Predictions of a model fitted to DFT (not calculations).

- Ti2AlRh [P4/mmm]: ML-r2SCAN energy width ΔE of the hyperbolic window 0.000 eV